{"compound": "Ag (silver)", "space_group": "P6₃/mmc", "system": "dilute Ga solute", "method": "ML-r2SCAN meta-GGA", "solution energy E_sol (elemental solute reference) [eV]": -0.06}